Machine-learning estimates for known or invented materials.

formula, method, interface energy [J/m²]
OsO₂/InP(001) interface, ML-r²SCAN, -1.60
ErS/InGaAs₂(110) interface, ML-r²SCAN, 0.31
W5Si3 on Ge(110), ML-r²SCAN, 1.44
TaSi2 on CdS(0001), ML-r²SCAN, 1.31
Ta₅B₆/6H-SiC(0001) interface, ML-r²SCAN, 2.39
TaB₂/AlGaAs₂(001) interface, ML-r²SCAN, 1.32
ZrTe₃/3C-SiC(001) interface, ML-r²SCAN, 1.55
WGe₂/ZnO(0001̄) interface, ML-r²SCAN, 1.35
ScB₂/GaSb(001) interface, ML-r²SCAN, 1.28
Ni₂Ga₃/CdSe(0001̄) interface, ML-r²SCAN, 0.97
TiAl₂/GaP(110) interface, ML-r²SCAN, 0.81
NbPt₂/BAs(110) interface, ML-r²SCAN, 1.51
TiCr₂/N-terminated diamond(111) interface, ML-r²SCAN, 1.77
PdGa/Ga₂AsSb(001) interface, ML-r²SCAN, 0.82
V₃Sb/Cd₂SeTe(001) interface, ML-r²SCAN, 0.87
CuS on AlGaN2(0001), ML-r²SCAN, 1.33
HfRu/In₂AsP(001) interface, ML-r²SCAN, 0.67
Ru₂Si/β-Ga₂O₃(010) interface, ML-r²SCAN, 1.77
AgZn/AlGaSb₂(001) interface, ML-r²SCAN, 0.61
RhGa/AlGaSb₂(001) interface, ML-r²SCAN, 0.50
WC/ZnO(0001) interface, ML-r²SCAN, -0.08
YPt₂/c-BN(001) interface, ML-r²SCAN, 3.27
Nb₃Os/AlN(0001̄) interface, ML-r²SCAN, 2.54
V3Si on Ga2AsSb(001), ML-r²SCAN, 0.98